Machine-learning estimates for materials that may not exist

copper aluminum sulfide [I-42d], Cu vacancy diffusion, ion charge: 1, path: the easiest / ML-r2SCAN on a learned potential's paths / E_mig: 0.9 eV
bilayer Hg3SbSe4I / ML-r2SCAN+rVV10 (remark: this method failed a lab check) / work of separation: 0.34 J/m^2
amorphous Ge61Mo39 oxide / ML-r2SCAN+rVV10 (remark: a learned potential made the glass) / density ρ: 4.1 g/cm³
AgRuF6 [P-1] / ML-r2SCAN+U+rVV10 and HSE06 / static dielectric constant: 6.2
GaO_x-inserted amorphous SiO2/HfO2 at a cation dose of 10.9×10¹⁴ cm⁻² / ML-r2SCAN (remark: a learned potential made the glass; this method failed a lab check; the HfO2 is largely crystalline) / Vth change: 0.13 V
amorphous Sb26S74 / ML-HSE06 (remark: a learned potential made the glass) / estimated E_gap (excl. tail states): 1.9 eV
calcia [P4/nmm], Mn(Ca) center / ML-HSE06 (remark: further charges may be stable) / (+/0) thermodynamic transition level above the valence band edge: 1.9 eV
amorphous Ba73La14Cu13 oxynitride with 91% N / ML-r2SCAN+rVV10 (remark: a learned potential made the glass) / E_form: -1.1 eV per atom